Estimates from a network trained on simulations for known or invented materials:

Ge(TeO3)2 (P21/c), tellurium-site bromine (Br_Te) | ML-DD-RSH-CAM (remark: further charges may be stable) | transition level above valence band (+1/0): 3.51 eV
CaV2O4 (I41/a), calcium hopping between interstitial positions, ion charge: 2, path: the easiest | ML-r2SCAN+U on a learned potential's paths | migration barrier: 0.32 eV
TiGa3 on Si(110) | ML-DFT (r2SCAN) | interface energy: 0.97 J/m²
Sm2MoSn3Ge4 (R-3), (0001) face | ML-DFT (r2SCAN) | surface energy: 0.54 J/m2
junction between In0.0625Al0.9375As0.4375P0.5625 and Si0.21875Ge0.6875Sn0.09375 (substrate: Al0.6875Ga0.3125Sb(110)) | ML-HSE06 with spin–orbit coupling (remark: this method failed a lab check) | electron barrier from the first layer into the second: -0.42 eV
amorphous Ni66N34 | ML-DFT (r2SCAN) (remark: a learned potential made the glass) | formation energy: 0.22 eV/atom
amorphous Si18.3Al15.4Zr2.2O64.1 | ML-DFT (r2SCAN) (remark: a learned potential made the glass) | static dielectric constant: 5.98
Ba5Cd2 (C2/c), (100) surface | ML-DFT (PBEsol) | work function: 2.31 eV
Zr5Si3 on c-BN(001) | ML-DFT (r2SCAN) | interface energy: 3.40 J/m²
C9H7NaO7 (P-1), hydrogen-site thulium (Tm_H) | ML-r2SCAN with HSE06 band edges (remark: further charges may be stable; 4f levels left out) | transition level above valence band (+1/0): 2.51 eV
amorphous arsenic-antimony-tellurium (28 at.% As, 13 at.% Sb and 59 at.% Te) | an ML model of a learned potential | density: 5.67 g/cm³
La3PdAg (P-1), single Pd ↔ La site swap, charge: 0 | ML-DFT (r2SCAN) | energy to exchange two nearby atoms: 1.69 eV